Estimates for ideal, clean interfaces

1. cubic Co2MnSi(110) on rhombohedral CuAlO2(01-12): surrogate r2SCAN+rVV10 (remark: this method failed a lab check: work of separation) work of interfacial separation 1.23 J m⁻²